Surrogate-model predictions

surrogate HSE06 hybrid DFT predicts that the Lu–C complex (Lu_Hf–C_O) in HfO2 (space group Pca21) (remark: shallow levels aren't counted) has a (0/1+) CTL above the VBM of 3.17 eV.